According to ML-r²SCAN, LaPt3As (P2/m) has a sunlight absorbed by an opaque piece of 44.2 %. According to ML-r²SCAN+U, K3Rb3Zn2Co2O16 (C2/c) has a vibrational free energy (200 K) of 39.4 meV/atom. According to ML-r²SCAN+rVV10, Eu2Ge2Se5 (P21/c) has a largest spin moment within a sphere of 6.86 μB. According to ML-r²SCAN, Ag5P (Amm2) (remark: probably metallic, and in good metals electrons carry most of the heat) has a minimum lattice thermal conductivity of 0.554 W/(m K).